compound & space group & system & theory & result \\
\hline
magnesium titanium oxide Mg$_2$TiO$_4$ & Fd-3m & temperature: 300 & ML-DFT-r2SCAN & mean lattice thermal conductivity with one isotope of each element at 300 K by the Boltzmann equation in r2SCAN 30.0 W/(m K) \\
strontium gallium oxide Sr$_2$Ga$_2$O$_5$ & Pbca & at 300 kelvin & ML-DFT-r2SCAN & isotopically pure lattice thermal conductivity 2.26 W/(m K) \\
Bi4SnMgBa7 & R32, #155 & - & ML-r2SCAN+D4 & mean lattice thermal conductivity with one isotope of each element at 300 K by the Boltzmann equation in r2SCAN 0.66 W/(m K) \\
thallium samarium molybdenum oxide TlSmMo$_2$O$_8$ & Pbcn & at 300 kelvin & ML-DFT-r2SCAN & isotopically pure lattice thermal conductivity 0.87 W/(m K) \\
ZnIr2S3 & P-3m1 & at 300 K & ML-DFT-r2SCAN & isotopically pure lattice thermal conductivity 4.9 W/(m K) \\
barium zirconium titanium oxide Ba$_3$Zr$_2$TiO$_9$ & P-3m1 & at 300 kelvin & ML-DFT-r2SCAN & isotopically pure lattice thermal conductivity 4.7 W/(m K) \\
copper strontium zinc oxide CuSr$_{14}$ZnO$_{16}$ & Pmmm & at 300 kelvin & ML-DFT-r2SCAN & isotopically pure lattice thermal conductivity 3.08 W/(m K) \\
BiInTeS2 & P21/m & at 300 K & ML-r2SCAN+rVV10 & isotopically pure lattice thermal conductivity 1.05 W/(m K) \\
uranium oxide UO$_3$ & Pnma & at 300 kelvin & ML-DFT-r2SCAN & isotopically pure lattice thermal conductivity 6.5 W/(m K) \\
Zn$_2$LaSbO$_6$ & P2$_1$/c & - & ML-DFT-r2SCAN & mean lattice thermal conductivity with one isotope of each element at 300 K by the Boltzmann equation in r2SCAN 2.26 W/(m K) \\
strontium magnesium nitride SrMg$_2$N$_2$ & P-3m1 & temperature: 300 & ML-DFT-r2SCAN & mean lattice thermal conductivity with one isotope of each element at 300 K by the Boltzmann equation in r2SCAN 11.1 W/(m K) \\
ordered Cs$_{0.75}$K$_{0.25}$SnP & P6$_3$mc & at 300 kelvin & ML-r2SCAN+rVV10 & isotopically pure lattice thermal conductivity 1.52 W/(m K) \\
TlIn$_{13}$Ge$_4$Te$_2$Se$_{24}$ & Cc & temperature: 300 & ML-r2SCAN+rVV10 & mean lattice thermal conductivity with one isotope of each element at 300 K by the Boltzmann equation in r2SCAN 0.319 W/(m K) \\
NdBi$_2$O$_4$I & P4/mmm & at 300 kelvin & ML-DFT-r2SCAN & isotopically pure lattice thermal conductivity 5.3 W/(m K) \\
potassium thallium gallium telluride KTlGa$_2$Te$_3$ & C2/m & - & ML-r2SCAN+rVV10 & mean lattice thermal conductivity with one isotope of each element at 300 K by the Boltzmann equation in r2SCAN 0.54 W/(m K) \\
silver manganese chloride AgMnCl$_3$ & P6$_3$/mmc & at 300 kelvin & ML-r2SCAN+U+rVV10 & isotopically pure lattice thermal conductivity 0.94 W/(m K) \\
cesium niobium vanadium sulfide Cs$_2$NbVS$_5$ & Cm & at 300 kelvin & ML-r2SCAN+rVV10 & isotopically pure lattice thermal conductivity 1.17 W/(m K) \\
Be15CrCuPbS18 & P-4m2 & - & ML-DFT-r2SCAN & mean lattice thermal conductivity with one isotope of each element at 300 K by the Boltzmann equation in r2SCAN 13.5 W/(m K) \\
Sr$_4$LaTi$_2$BO$_{11}$ & P2$_1$/c & - & ML-DFT-r2SCAN & mean lattice thermal conductivity with one isotope of each element at 300 K by the Boltzmann equation in r2SCAN 1.62 W/(m K) \\
barium hafnium oxide Ba$_6$HfO$_8$ & Fm-3m & at 300 kelvin & ML-DFT-r2SCAN & isotopically pure lattice thermal conductivity 1.79 W/(m K) \\
zinc cobalt sulfide ZnCo$_4$S$_5$ & I-4m2 & at 300 kelvin & ML-r2SCAN+rVV10 & isotopically pure lattice thermal conductivity 31.0 W/(m K) \\
F$_2$SnI$_2$ & P-3m1 & at 300 kelvin & ML-r2SCAN+rVV10 & isotopically pure lattice thermal conductivity 2.05 W/(m K) \\
gadolinium aluminum oxide Gd$_{12}$Al$_{12}$O$_{35}$ & P1 & - & ML-DFT-r2SCAN & mean lattice thermal conductivity with one isotope of each element at 300 K by the Boltzmann equation in r2SCAN 6.6 W/(m K) \\
ZnInGeP$_3$ & C222$_1$ & temperature: 300 & ML-r2SCAN+rVV10 & mean lattice thermal conductivity with one isotope of each element at 300 K by the Boltzmann equation in r2SCAN 33 W/(m K) \\